Estimated by a model fitted to DFT

| Formula | Method | Remark | Work of separation [J/m²] |
|---|---|---|---|
| film of CsCl-type ThTe (110) on tetragonal MnF₂ (100) | ML-r²SCAN+rVV10 | this method failed a lab check: work of separation | 1.37 |
| film of tetragonal Nb₅Te₄ (100) on tetragonal LiOH (001) | ML-r²SCAN+rVV10 | this method failed a lab check: work of separation | 0.11 |
| Pnma MoO3(100) on Immm Rb2PtS2(011) | ML-r²SCAN+rVV10 | - | 0.64 |
| Immm K2PtS2(001) on Pm-3m Sr3BiN(110) | ML-r²SCAN+rVV10 | - | 0.97 |
| film of hexagonal WC (101̄0) on cubic MgAg (100) | ML-r²SCAN+rVV10 | - | 2.92 |
| Pm-3m Fe4N(111) on P42/mnm TiO2(101) | ML-r²SCAN+rVV10 | this method failed a lab check: work of separation | 2.64 |
| film of orthorhombic BaPd (010) on marcasite-type CuSe₂ (101) | ML-r²SCAN+rVV10 | - | 2.54 |
| film of orthorhombic YSi (111) on TiSi₂ (001) (Cmcm) | ML-r²SCAN+rVV10 | - | 2.18 |